Estimates for ideal, clean interfaces

{"formula": "Fe (110) deposited on PdSi (011) (MnP structure)", "xc": "estimated r²SCAN+rVV10", "remark": "this method has passed no lab check, and failed one on pairs that react", "W_sep [J/m^2]": 3.5}